Estimates, from a fitted model

For each compound: ML-estimated zero-frequency dielectric constant; ML-estimated band gap [electron-volts]; ML-estimated average atomic volume [Å³ per atom]; ML-estimated incompressibility [GPa]
ZnAlSiO4(OH), 7.5 6.51 9.67 120
RbSe, 6.3 1.89 39.7 16
Rb$_3$Al$_7$Co$_3$F$_{30}$, 5.4 5.15 12.79 66
Cu$_{0.8}$Mg$_{0.2}$O, 11 1.30 10.14 120
MnMoON2, 14 1.54 13.45 80
Sr$_3$MoO$_6$, 21 2.84 14.56 110
Y$_2$CoS$_4$, 13 1.55 21.8 75
KI0.25Cl0.75O4, 5.8 5.10 15.66 19
CsNO$_2$, 5.1 3.51 21.4 16
Li$_{2.1}$Na$_{0.9}$TaB$_{0.076}$O$_{4.115}$, 14 4.73 10.39 80
K$_2$WH$_6$SO$_{10}$, 6.5 4.64 12.28 24
DyNbSe4 [P2/c], 20 0.90 24.0 59
NdLuO3, 24 5.43 14.19 160
LiGaC, 16 1.79 10.77 110
Cd0.97Mn0.03Cl, 12 3.18 25.5 30
MnIr$_2$F$_8$, 5.6 2.54 12.83 42
Ba$_2$NiGe$_2$O$_7$, 9 4.14 16.06 90
ClLiO$_3$, 5.7 8.09 12.67 27
K$_2$MoO$_3$Se, 7.1 2.64 21.5 23
Sr$_4$LaB$_3$O$_{10}$, 11 5.86 14.17 90
LiFeC, 15 1.13 10.62 80
Ba1.98Sr0.02PInLa0.036O6.05, 16 4.33 13.76 130
Ba$_2$Sr$_3$Nb$_4$Se$_{15}$, 28 1.25 26.8 40
Ca2MgSO6 [P21/c], 10 6.69 11.55 110
NdAs3O9, 10 4.69 13.35 80
La$_2$Hf$_2$SiO$_9$, 17 5.75 13.41 150
EuBe2P2, 14 0.97 17.01 71
Cd$_{1.15}$Cr$_{0.05}$In$_{1.65}$Sn$_{0.15}$O$_4$, 14 3.10 13.24 160
Rb2Zn3Cd4Si4O16, 7.9 3.73 14.09 80
Sr$_6$ZrO$_8$, 13 5.02 16.73 90
Pr2AlCoO6, 19 2.32 10.92 190
Ba$_{0.5952}$Ca$_{1.3248}$Ce$_{0.04}$Nd$_{0.04}$MgGe$_2$O$_7$ [P-42$_1$m], 10 5.20 14.10 90